Estimates for ideal, clean interfaces

* Ni2Ge(101) on SrGa4(101): estimated r2SCAN+rVV10 work per unit area to separate the interface into two free surfaces 2.67 J/m^2
* TiH2(101) on InSe(0001) (P-6m2): estimated r2SCAN+rVV10 (remark: this method failed a lab check: work of separation) work per unit area to separate the interface into two free surfaces 0.28 J/m^2
* Nb(110) coating on Mo2B(101): estimated r2SCAN+rVV10 (remark: this method has passed no lab check, and failed one on pairs that react) reversible work per unit area to separate the interface into two free surfaces 4.96 J/m^2
* I-43d Y2C3(100) on P-421c Pd4Se(001): estimated r2SCAN+rVV10 work per unit area to separate the interface into two free surfaces 3.41 J/m^2
* Zr2Si(101) on PdSi(101): estimated r2SCAN+rVV10 work per unit area to separate the interface into two free surfaces 3.29 J/m^2
* Ir3Si(110) on PtGe(001): estimated r2SCAN+rVV10 work per unit area to separate the interface into two free surfaces 3.64 J/m^2
* trigonal La2O3(0001) on BaHI(001): estimated r2SCAN+rVV10 work per unit area to separate the interface into two free surfaces 0.3 J/m^2
* NiAl(110) on MgMoN2(0001): estimated r2SCAN+rVV10 (remark: this method failed a lab check: work of separation) work per unit area to separate the interface into two free surfaces 2 J/m^2
* LaNi2(100) on WC(10-11): estimated r2SCAN+rVV10 work per unit area to separate the interface into two free surfaces 3.61 J/m^2
* TaAs(001) on KLaS2(10-11): estimated r2SCAN+rVV10 (remark: this method failed a lab check: work of separation) work per unit area to separate the interface into two free surfaces 1.34 J/m^2
* Zn(0001) coating on Al-terminated Nb2AlC(0001): estimated r2SCAN+rVV10 (remark: this method has passed no lab check, and failed one on pairs that react) reversible work per unit area to separate the interface into two free surfaces 1.81 J/m^2
* Rh(100) on TbMg(111): estimated r2SCAN+rVV10 work per unit area to separate the interface into two free surfaces 4.3 J/m^2
* Nb2GaC(0001) on PaAs(100): estimated r2SCAN+rVV10 work per unit area to separate the interface into two free surfaces 3.35 J/m^2
* Ni2Ge(101) on Ti3B4(001): estimated r2SCAN+rVV10 work per unit area to separate the interface into two free surfaces 3.85 J/m^2
* NdGa2(0001) on Sn2S3(101): estimated r2SCAN+rVV10 (remark: this method failed a lab check: work of separation) work per unit area to separate the interface into two free surfaces 2.11 J/m^2
* LiTl(100) on PdSi(101): estimated r2SCAN+rVV10 work per unit area to separate the interface into two free surfaces 2.03 J/m^2
* Pm-3m TmTl(111) on P63/mmc Mo2GaC(0001): estimated r2SCAN+rVV10 work per unit area to separate the interface into two free surfaces 3.23 J/m^2
* Ta2Te3(20-1) on Nb3Te(100): estimated r2SCAN+rVV10 work per unit area to separate the interface into two free surfaces 1.65 J/m^2
* Pnma FeB(110) on C2/m Ni3Sn4(001): estimated r2SCAN+rVV10 work per unit area to separate the interface into two free surfaces 2.81 J/m^2
* BaMg2Bi2(0001) on cubic GeTe(100): estimated r2SCAN+rVV10 work per unit area to separate the interface into two free surfaces 0.68 J/m^2
* BaI2(100) on Mg3P2O8(011): estimated r2SCAN+rVV10 work per unit area to separate the interface into two free surfaces 0.6 J/m^2
* Y2C3(110) on V3B2(110): estimated r2SCAN+rVV10 work per unit area to separate the interface into two free surfaces 3.4 J/m^2
* cubic GaN(110) on CaCN2(01-12): estimated r2SCAN+rVV10 work per unit area to separate the interface into two free surfaces 0.95 J/m^2
* SrTa2O6(100) on KF(100): estimated r2SCAN+rVV10 work per unit area to separate the interface into two free surfaces 0.56 J/m^2